Estimates, from a fitted model

# ML-estimated bulk modulus B [GPa]; ML-estimated Debye θ [K]; ML-estimated average atomic volume [Å^3]; ML-estimated thermal conductivity λ [W m⁻¹ K⁻¹]
Sn₂Ni is 100, 243, 19.4, 52
CdSiF₆ is 19, 310, 12.8, 3.1
BiSeCl (bismuth selenochloride) is 30, 149, 27, 1.0
BaRe₂O₈ is 30, 208, 16.4, 1.8
Nb₀.₂₁Mo₀.₇₉ is 240, 423, 16.0, 120
K₀.₆₉Na₁.₃₁MgC₂O₆ is 60, 494, 11.3, 2.4
CsScS₂O₈ is 28, 336, 15.8, 2.4
Ni₅Ce₂B₂ is 140, 322, 13.1, 4.0